Estimated by a model fitted to DFT

With ML-estimated r²SCAN+rVV10, we obtain for Fm-3m Au(111) on Pm-3m Ti3AlC(100) a work of separation of 3.1 J/m².
Calculations on TiSi2 (021) [Cmcm] covered by orthorhombic NiGe (001) with ML-estimated r²SCAN+rVV10 yield a work of separation of 2.7 J/m².
Calculations on body-centered cubic Nb (111) covered by trigonal TiSe2 (0001) with ML-estimated r²SCAN+rVV10 yield a work of separation of 2.3 J/m².
With ML-estimated r²SCAN+rVV10, we obtain for Pm-3m PrHg(110) on Cmcm NiB(010) a work of separation of 2.4 J/m².
Calculations on cubic SrF2 (110) covered by cubic KZnF3 (100) with ML-estimated r²SCAN+rVV10 yield a work of separation of 1 J/m².
Calculations on Cmcm LaRh(111) on Im-3m Na(100) with ML-estimated r²SCAN+rVV10 yield a work of separation of 0.8 J/m².
Calculations on Pm-3m LaCd(110) on Pm-3m VRh3(100) with ML-estimated r²SCAN+rVV10 yield a work of separation of 3.5 J/m².
Calculations on tetragonal Cu2ZnGeS4 (001) covered by hexagonal NiSb (10-10) with ML-estimated r²SCAN+rVV10 (remark: this method failed a lab check: work of separation) yield a work of separation of 0.6 J/m².
Calculations on trigonal GeO2 (10-10) covered by monoclinic ScTaO4 (110) with ML-estimated r²SCAN+rVV10 yield a work of separation of 1.8 J/m².
Calculations on cubic ZnS (100) covered by cubic LaSn3 (100) with ML-estimated r²SCAN+rVV10 (remark: this method failed a lab check: work of separation) yield a work of separation of 1.2 J/m².
Calculations on P63/mmc Cd(0001) on Cmcm BaPdS2(110) with ML-estimated r²SCAN+rVV10 (remark: this method failed a lab check: work of separation) yield a work of separation of 0.6 J/m².
Calculations on a Ce (001)/orthorhombic perovskite-structured CaSnO3 (001) stack with ML-estimated r²SCAN+rVV10 (remark: this method failed a lab check: a work of adhesion's change between two substrates) yield a work of separation of 3.6 J/m².